# Values estimated by a neural network for possibly hypothetical materials

With ML-r2SCAN, we obtain for KLiMgS$_{2}$ in I$\bar{4}$m2, tetragonal a cohesive energy of 3.5 eV/atom.
With ML-r2SCAN, we obtain for Al2CuSiHg2Se5 in P3221 an electron mass (along c) of 0.4 m_e.
With ML-r2SCAN+U shifted to the HSE06 gap, we obtain for ZnNi2Mo2F12 in P-31m an efficiency of an ideal solar cell 0.5 μm thick by direct absorption of 0 %.
With ML-r2SCAN, we obtain for IrPd$_{2}$Al$_{8}$ in C2/m, monoclinic an absorption of a small sphere in water (400 to 700 nm) of 13 μm²/μm³.